Estimates, from a fitted model

Table. ML-estimated fundamental gap [electron-volts].
Cd₀.₅₃Be₀.₄₇Se = 2.9
Zn₀.₉₅Ca₀.₀₅OP₀.₀₄ = 3.3
Nd₁.₉Ho₀.₁NiO₄ [I4/mmm] = 3.3
CdGe₀.₉₈Sn₀.₀₂P₂ = 1.7
RbSbSe₄ = 1.7
Ge(SnS₂)₂ = 1.9
K₃Tb₃Ge₇S₂₀ = 2.8
Hf₂TeN₂ = 1.8
Zn4GaCN5 = 2.8
AgGa₀.₇Al₀.₃Te₂ = 1.5
Na₃AsSe₃S = 2.2
Ba₂CuAs₄Ti₂O₁₇ = 2.7
RbAl₅Cd₄S₁₂ = 3.3
SrGa₂SiS₆ = 3.6
K₂CdC₄N₄S₄ [P2₁/c] = 4.1
SrAgBiS₃ = 1.4
Cs3Sb0.1Bi1.9Cl9 = 3.1
PrWClO4 [P-1] = 3.7
Na₇Zn₁.₈₉Pd₀.₁₁O₆ = 2.5
MgTiBiF [P4/nmm] = 0.33
SnS3As2Cl8 = 2.6
EuMnS₃ = 1.0
BiAlSnO4 = 2.6
Zn₂CoTaO₆ = 2.5
Dy₂HgMoW₂O₁₁ = 2.7
Bi₂Te₂.₃S₀.₇ = 0.25
Sn₀.₉₄Pd₀.₀₆F₂ [P2₁2₁2₁] = 3.7
In₁.₉Bi₀.₁O₃ = 3.6
BaZrTe₀.₅Se₂.₅ = 0.9
ZnSiCdS₄ = 3.5
Sn₀.₅₇Ca₀.₄₃S = 1.6
NiO0.98F0.02 = 3.9